Wherever a method is named below, the value is a machine-learned estimate of what it would give, not a calculation or measurement. Some random noise has been added.

The short answer is that the ML-predicted HSE06 pairwise binding energy for the nearest-neighbour pair of Sc at an interstitial site and the Cu_Zn substitutional defect in zinc-blende ZnTe (remark: all defects neutral) is 2.6 eV.
For the first-neighbour pair formed by one H atom in an interstitial position and O occupying one C site in SiC (F-43m), the binding energy (cost of moving the two defects far apart, all species neutral) expected from ML-predicted HSE06 is about 1.9 eV.
The ML-predicted HSE06 number for the pairing energy (isolated neutral defects minus neutral pair, positive if bound) of Mg substituting for Be directly beside a single Cr atom replacing Be in BeO (P63mc) is about 1.1 eV.
For reference, the ML-predicted HSE06 binding energy for a complex of the Hf_Cu substitutional defect and the Ru_i defect at nearest-neighbour separation in cuprite Cu2O (remark: all defects neutral) is about 2.3 eV.
With exchange and correlation described by ML-predicted HSE06, the neutral complex binding energy for the nearest-neighbour pair of In at a site normally held by Si and an interstitial Nb atom in 4H-SiC is 2.94 eV.
Based on ML-predicted HSE06, the association energy (energy released on pairing, with all species neutral) for AlAs containing one N atom in place of a host As atom and interstitial vanadium as nearest neighbours is estimated at about 0.5 eV.
In ML-predicted HSE06, the binding energy (drop in energy from two distant neutral defects to one neutral pair) associated with Mg occupying one Ca site and Cr substituting for Ca side by side in fluorite CaF2 is 1.3 eV.
Q: What is the ML-predicted HSE06 neutral binding energy (referenced to the two isolated neutral defects, positive if pairing is favoured) for one In atom in place of a host Si atom and Pd at a site normally held by Si side by side in ZrSiO4 (I41/amd)? A: 0.61 eV.
Within the ML-predicted HSE06 approximation, the pair binding energy for the first-neighbour pair formed by the Sc-on-B substitution and C occupying one As site in zinc-blende BAs (remark: all defects neutral) takes the value 2.0 eV.
For CdTe containing substitutional Hf on the Cd site and one Se atom in place of a host Te atom as nearest neighbours, we find the ML-predicted HSE06 binding energy (drop in energy from two distant neutral defects to one neutral pair) to be 0.59 eV.
The ML-predicted HSE06 prediction for the pair stabilization energy (energy saved by combining two neutral defects into a neutral complex) of a defect pair in orthorhombic Si2N2O with a single Bi atom replacing Si next to a single Co interstitial is about 2.41 eV.
For interstitial Co adjacent to vanadium substituting for Cd in CdTe, ML-predicted HSE06 gives the binding energy (separated minus paired, all defects neutral) as 1.8 eV.
For a single B interstitial immediately neighbouring the Na_i defect in SnO (P4/nmm) (remark: all defects neutral), the ML-predicted HSE06 pairwise binding energy is about 1.08 eV.
Checked the ML-predicted HSE06 pair binding energy (neutral charge states, negative if unbound) for a complex of the C vacancy and Bi occupying one C site at nearest-neighbour separation in 3C-SiC and got 2.4 eV.
